1. Ba2MgBi2 (P4/mbm): ML-r²SCAN+rVV10 E_form (SOC) -0.88 eV atom⁻¹
2. monoclinic Sr₂CoWO₆: ML-r²SCAN+U ΔE to next CB (same spin) 0.03 eV
3. monoclinic Y₂As₂Au₆S₉ (P2/c): ML-r²SCAN shifted to the HSE06 gap estimated blueshift of the absorption onset from the bandgap 0.300 eV
4. Sr2ScPt3Sb4 (P31m): ML-DFT (r2SCAN) lowest bare plasma energy over all polarisations 1.38 eV
5. monoclinic Y₃ZrZn₆Au₆ (P2/m): ML-DFT (r2SCAN) DOS at the Fermi level 0.516 per eV per atom
6. cubic NiWCu₂ (Fm3̄m): ML-DFT (r2SCAN) ε2 at 633 nm 27.0
7. Ra3BiRu2O9 (C2/c): ML-r²SCAN shifted to the HSE06 gap theoretical maximum power conversion efficiency of a 0.5 μm thick solar cell from direct absorption 24.4 %
8. Ag2BeSiSe4 (I-42m): ML-r²SCAN+rVV10 and r²SCAN longitudinal piezoelectric e constant maximised over direction 0.15 C m⁻²